# Properties predicted by machine learning for materials that may not exist (not simulated directly)

ML-r²SCAN+U run on IrMnLa₂O₆ (No. 14) finished: hole mass = 2.80 m_e